# ML estimates for known or invented materials

| formula | symmetry | system | functional | remark | result |
|---|---|---|---|---|---|
| amorphous Nd0.7Nb0.3O1.8 on Ge | - | - | ML-r2SCAN with hybrid band edges | a learned potential made the glass; this method failed a lab check; 4f levels left out | conduction band lineup (Nd₀.₇Nb₀.₃O₁.₈ measured from Ge) 2.30 eV |
| K4Zn2OSe3 | Cm | (010) surface | ML-DFT-r2SCAN | - | surface energy σ 0.33 J/m2 |